ML estimates for known or invented materials (not calculations):

Task: estimate the ML-DFT-r2SCAN result for amorphous (MgO)0.62(SiO2)0.31(Al2O3)0.07 (remark: a learned potential made the glass).
Answer: estimated energy gap including band tails 4.03 eV

Task: estimate the ML-DFT-r2SCAN result for amorphous Si26Te22Se21S31 (remark: a learned potential made the glass).
Answer: static relative permittivity 7.17

Q: What does ML-DFT-r2SCAN give for amorphous Ni60Ta12P28 (remark: a learned potential made the glass; the modulus is about 15% above a fully relaxed glass's)?
A: The modulus of elasticity in tension is 140 GPa.

Q: What does ML-DFT-r2SCAN give for triclinic C5H12CuIN2S in No. 2?
A: The electronic contribution to the dielectric constant is 3.10.